These calculated values have been blurred a little, so none is exact

Formula	Symmetry	System	Theory	Result
monoclinic HfO2	P21/c	Al on Hf's site next to La on Hf's site	approximate HSE06	binding energy (positive if they attract) (Al_Hf(-1) + La_Hf(-1) → Al_Hf–La_Hf(-2)) 0.39 eV
hexagonal GaN	-	As-Sn pair (AsN–SnGa)	approximate HSE06	binding energy (positive if they attract) (As_N(0) + Sn_Ga(+1) → As_N–Sn_Ga(+1)) -0.16 eV